Output of a DFT surrogate for real and hypothetical materials (not first-principles results):

At the ML-r2SCAN level, CeZr3O8 (space group P1) shows a Debye velocity of 4.1 km/s.

At the ML-r2SCAN level, FrBi(SO4)2 (space group P4mm) shows a m*_DOS,h of 9 m₀.

At the ML-r2SCAN+rVV10 level, C2H10F10N2U2 (space group C2/c) shows an electron density-of-states effective mass of 23 m₀.

According to ML-r2SCAN+U, BiMnF6 (space group P-1) (at T = 300 K) has a coherences' conductivity κC as a percentage of total lattice thermal conductivity of 25.